Estimates for ideal, clean interfaces

Nb3B2(100)/Pr2O2Te(101) stack
functional: estimated r2SCAN+rVV10
remark: this method failed a lab check: work of separation
separation work: 1.71 J/m²

Fm-3m Ca(110) on Pnna SnWO4(010)
functional: estimated r2SCAN+rVV10
remark: this method failed a lab check: work of separation
separation work: 2.58 J/m²

Fe(110)–VSi2(11−21) (C40 type) interface
functional: estimated r2SCAN+rVV10
remark: this method has passed no lab check, and failed one on pairs that react
ideal work of separation (W_sep): 4.28 J/m²

Al(001)–Ti-terminated Ti2AlC(0001) (211 MAX type) interface
functional: estimated r2SCAN+rVV10
remark: this method has passed no lab check, and failed one on pairs that react
ideal work of separation (W_sep): 4.08 J/m²

Nb5N6(0001)/Ru(0001) stack
functional: estimated r2SCAN+rVV10
separation work: 2.45 J/m²

Ag(111)/CoGe(110) stack
functional: estimated r2SCAN+rVV10
separation work: 2.12 J/m²

fcc Co(111)/TaIr3(110) stack
functional: estimated r2SCAN+rVV10
separation work: 4.36 J/m²

InBi(001)/W2C(111) stack
functional: estimated r2SCAN+rVV10
separation work: 2.35 J/m²

Ta2Te3(20-1)/LaCu2(10-11) stack
functional: estimated r2SCAN+rVV10
separation work: 1.16 J/m²

YZn(111)/Sb(0001) stack
functional: estimated r2SCAN+rVV10
separation work: 2.23 J/m²

NbB2(11-20)/monoclinic MoO2(10-1) stack
functional: estimated r2SCAN+rVV10
separation work: 1.94 J/m²

Pm-3m LuPd(100) on Pnma Co2Si(001)
functional: estimated r2SCAN+rVV10
separation work: 3.65 J/m²

Im-3m Nb(110) on Fm-3m Co2MnGe(111)
functional: estimated r2SCAN+rVV10
separation work: 4.8 J/m²

W(110) on AlN(11−20) (wurtzite structure)
functional: estimated r2SCAN+rVV10
remark: this method failed its lab check
ideal work of separation (W_sep): 2.63 J/m²

Nb2GaC(0001)/Al(100) stack
functional: estimated r2SCAN+rVV10
separation work: 4.08 J/m²

Sc(0001) on CaO(001) (rock salt structure)
functional: estimated r2SCAN+rVV10
remark: this method failed a lab check: a work of adhesion's change between two substrates
ideal work of separation (W_sep): 1.07 J/m²